In₀.₃₁₂₅Al₀.₅Ga₀.₁₈₇₅As₀.₀₆₂₅P₀.₉₃₇₅/Ga₀.₉₃₇₅Al₀.₀₆₂₅As, pseudomorphic on Ge(110)
functional: ML-HSE06 + spin-orbit coupling
remark: this method failed a lab check
band offset CBM(second layer) − CBM(first layer): -0.12 eV

tetragonal Ba₄Sb₂O(001)/hexagonal WSe₂(0001) heterojunction
functional: ML-r²SCAN+rVV10 with HSE06 band edges
band offset VBM(film) − VBM(substrate): 1.05 eV

Sn-terminated CaSnO₃(010) (orthorhombic perovskite type)/Al(001) interface
functional: ML-r²SCAN+rVV10 with HSE06 band edges
n-SBH: 0.53 eV

C6H5NO5S (space group P-1)
functional: ML-r²SCAN
r2SCAN high-frequency relative permittivity: 2.84

glassy Si–Ca–Sc–O (26.3 at.% Si, 6.1 at.% Ca, 3.6 at.% Sc and 64 at.% O)
functional: ML-r²SCAN
remark: a learned potential made the glass
estimated bandgap energy with band tails included: 4.44 eV

SrInAl (space group C2/m)
functional: ML-r²SCAN
bulk modulus: 42.9 GPa

zirconium (Zr) (space group No. 194), dilute Al impurity
functional: ML-r²SCAN
solution energy relative to the elemental solute: -0.83 eV

InAlHfLu (space group No. 38), (0 0 1) slab
functional: ML-r²SCAN
specific surface energy: 1.33 J/m^2

ScPd₃ contact to AlGaSb₂(001)
functional: ML-r²SCAN
γ_int: 0.23 J/m^2

C₅H₁₃ClN₂O₂ (space group No. 4), Vac(C) center
functional: ML-HSE
remark: further charges may be stable
trap level Et − Ev (0/-): 4.52 eV

In₃Ir₂Ru (space group No. 65)
functional: ML-r²SCAN
unscreened plasma frequency: 4.94 eV

tetragonal CuBSe₂(110)/cubic ZnTe(110) heterojunction, lattice match 2
functional: ML-r²SCAN+rVV10 with HSE06 band edges
band offset VBM(film) − VBM(substrate): -0.03 eV

Mg₂SiGeAsP₃ (space group No. 107)
functional: ML-GW (G₀W₀@r²SCAN)
estimated band gap: 1.81 eV

YOCl in bilayer form
functional: ML-r²SCAN+rVV10
remark: this method failed a lab check
work of separation: 0.266 J/m^2

TaAg (space group P4/mmm), (101) surface
functional: ML-BEEF-vdW, on RPBE's structures
E_ads(H) from BEEF-vdW: -0.71 eV

SrScPb6 (space group Amm2)
functional: ML-r²SCAN
enthalpy of formation: -0.29 eV per atom